Neural-network predictions for real and hypothetical materials (not calculations):

We ran ML-r2SCAN meta-GGA on SrTa₄S₈ in C2/m and found that its upper limit of the phonon spectrum is 405 cm⁻¹.
When CaGe₁₃ in Fm3̄c is calculated with ML-r2SCAN meta-GGA, the upper limit of the phonon spectrum is 286 cm⁻¹.
When HoMoO₄Cl in C2/m is calculated with ML-r2SCAN meta-GGA, the upper limit of the phonon spectrum is 1002 cm⁻¹.
We ran ML-r2SCAN+rVV10 on LiGaI4 in P21/c and found that its upper limit of the phonon spectrum is 279 cm⁻¹.
When SrLaCuSe₂S in P4mm is calculated with ML-r2SCAN+rVV10, the upper limit of the phonon spectrum is 292 cm⁻¹.
When C₁₄H₁₄Na₂I₂N₄ in P1̄ is calculated with ML-r2SCAN+rVV10, the upper limit of the phonon spectrum is 3316 cm⁻¹.
When YZr2 in Fd-3m is calculated with ML-r2SCAN meta-GGA, the upper limit of the phonon spectrum is 188 cm⁻¹.
We ran ML-r2SCAN meta-GGA on CaYAgSe₃ in Cmcm and found that its upper limit of the phonon spectrum is 227 cm⁻¹.
When BaSr3Ni2 in C2/m is calculated with ML-r2SCAN meta-GGA, the upper limit of the phonon spectrum is 182 cm⁻¹.
We ran ML-r2SCAN meta-GGA on Ag₂In₂SeS₃ in C2 and found that its upper limit of the phonon spectrum is 334 cm⁻¹.
We ran ML-r2SCAN meta-GGA on Ni2Te6O17 in P63/m and found that its upper limit of the phonon spectrum is 805 cm⁻¹.
We ran ML-r2SCAN+rVV10 on WNiS₄ in P3̄m1 and found that its upper limit of the phonon spectrum is 439 cm⁻¹.
We ran ML-r2SCAN meta-GGA on LaBO3 in Pnma and found that its upper limit of the phonon spectrum is 1406 cm⁻¹.
We ran ML-r2SCAN meta-GGA on Y2Hf8N7 in Pmma and found that its upper limit of the phonon spectrum is 593 cm⁻¹.
We ran ML-r2SCAN meta-GGA on Pa₃Te in Pm3̄m and found that its upper limit of the phonon spectrum is 141 cm⁻¹.
When V3Te4 in C2/m is calculated with ML-r2SCAN meta-GGA, the upper limit of the phonon spectrum is 241 cm⁻¹.
When Ca₂GdNbO₆ in I4/m is calculated with ML-r2SCAN meta-GGA, the upper limit of the phonon spectrum is 788 cm⁻¹.
When ScIr₃Si₇ in R3̄c is calculated with ML-r2SCAN meta-GGA, the upper limit of the phonon spectrum is 484 cm⁻¹.
When Ba2MnN2 in C2/m is calculated with ML-r2SCAN meta-GGA, the upper limit of the phonon spectrum is 687 cm⁻¹.
We ran ML-r2SCAN meta-GGA on Na₂CdGeO₄ in I4̄2m and found that its upper limit of the phonon spectrum is 762 cm⁻¹.
When Mg2MnTa2 in P2/m is calculated with ML-r2SCAN meta-GGA, the upper limit of the phonon spectrum is 297 cm⁻¹.
We ran ML-r2SCAN+rVV10 on cubic antiperovskite Ca₃SbN and found that its upper limit of the phonon spectrum is 457 cm⁻¹.
We ran ML-r2SCAN+rVV10 on GeGaSe in C2/m and found that its upper limit of the phonon spectrum is 311 cm⁻¹.
We ran ML-r2SCAN meta-GGA on MgTiF6 in P-1 and found that its upper limit of the phonon spectrum is 754 cm⁻¹.
We ran ML-r2SCAN+rVV10 on CuSbSe₂ in Pnma and found that its upper limit of the phonon spectrum is 229 cm⁻¹.
When Y₄Mn₄InFe₃O₂₀ in Pbam is calculated with ML-r2SCAN+U, the upper limit of the phonon spectrum is 758 cm⁻¹.
When TlTiO₄ in P1̄ is calculated with ML-r2SCAN meta-GGA, the upper limit of the phonon spectrum is 918 cm⁻¹.
We ran ML-r2SCAN meta-GGA on ScCrSb₃ in R3̄ and found that its upper limit of the phonon spectrum is 246 cm⁻¹.
When CuMo₂SbF₈ in C2/c is calculated with ML-r2SCAN meta-GGA, the upper limit of the phonon spectrum is 536 cm⁻¹.
We ran ML-r2SCAN meta-GGA on Sm3Zr6GaTeN in P-6m2 and found that its upper limit of the phonon spectrum is 414 cm⁻¹.
When Co₂SnTeO₈ in Cmmm is calculated with ML-r2SCAN+U, the upper limit of the phonon spectrum is 805 cm⁻¹.
When VPdS2 in Fm-3m is calculated with ML-r2SCAN meta-GGA, the upper limit of the phonon spectrum is 421 cm⁻¹.